ML estimates (not simulated directly)

We ran ML-DFT-r2SCAN on tetragonal tantalum molybdenum carbide (Ta4MoC4) (space group No. 87) and found that its ωp is 3.96 eV. When tetragonal lanthanum europium oxide (LaEu3O6) (space group No. 139) is calculated with ML-DFT-r2SCAN, the ωp is 0.51 eV. When tetragonal Nb-Mn-Pt compound NbMnPt6 (space group No. 123) is calculated with ML-DFT-r2SCAN, the ωp is 3.21 eV. We ran ML-DFT-r2SCAN on orthorhombic Er-Pd-In compound Er5Pd2In4 (space group No. 55) and found that its ωp is 3.03 eV. When Ca2Pd4AuSb3 (space group P-4m2) is calculated with ML-DFT-r2SCAN, the ωp is 4.36 eV. When monoclinic Mg2GaSbAs (space group No. 10) is calculated with ML-r²SCAN+rVV10, the ωp is 2.60 eV. We ran ML-DFT-r2SCAN on orthorhombic Ag-Zn-Al compound Ag7Zn2Al2 (space group No. 44) and found that its r2SCAN plasma frequency is 6.51 eV. When cubic Ta-Y compound TaY7 (space group No. 225) is calculated with ML-DFT-r2SCAN, the ωp is 2.35 eV.